Values estimated by a neural network for possibly hypothetical materials

ML-HSE06 with spin–orbit coupling run on interface of GaAs0.125Sb0.875 with ZnSe0.25Te0.75 (substrate: InAs(001)) (remark: this method failed a lab check) finished: ΔE_c (ZnSe0.25Te0.75 relative to GaAs0.125Sb0.875) = 0.43 eV
ML-HSE06 with spin–orbit coupling run on GaAs0.625Sb0.375/InAs0.375P0.625 on In0.75Al0.25As(110) (remark: this method failed a lab check) finished: ΔE_c (InAs0.375P0.625 relative to GaAs0.625Sb0.375) = -0.03 eV
ML-HSE06 with spin–orbit coupling run on interface of Si0.09375Ge0.90625 with ZnS0.375Se0.625 (substrate: Ge0.96875Sn0.03125(001)) (remark: this method failed a lab check) finished: ΔE_c (ZnS0.375Se0.625 relative to Si0.09375Ge0.90625) = 0.05 eV
ML-HSE06 with spin–orbit coupling run on interface of In0.5Ga0.5As with AlAs0.25P0.75 (substrate: GaP(110)) (remark: this method failed a lab check) finished: ΔE_c (AlAs0.25P0.75 relative to In0.5Ga0.5As) = 0.17 eV
ML-HSE06 with spin–orbit coupling run on interface of InAs0.625P0.375 with In0.0625Al0.25Ga0.6875Sb (substrate: InAs(110)) (remark: this method failed a lab check) finished: ΔE_c (In0.0625Al0.25Ga0.6875Sb relative to InAs0.625P0.375) = 1.02 eV
ML-HSE06 with spin–orbit coupling run on interface of In0.6875Al0.125Ga0.1875P with GaAs0.625P0.0625Sb0.3125 (substrate: GaAs(001)) (remark: this method failed a lab check) finished: ΔE_c (GaAs0.625P0.0625Sb0.3125 relative to In0.6875Al0.125Ga0.1875P) = 0.01 eV
ML-HSE06 with spin–orbit coupling run on In0.0625Ga0.9375N/In0.0625Al0.9375N on AlN(10−10) (remark: this method failed a lab check) finished: ΔE_c (In0.0625Al0.9375N relative to In0.0625Ga0.9375N) = 1.05 eV
ML-HSE06 with spin–orbit coupling run on interface of InAs with In0.5Al0.5As0.25P0.75 (substrate: InAs(001)) (remark: this method failed a lab check) finished: ΔE_c (In0.5Al0.5As0.25P0.75 relative to InAs) = 0.85 eV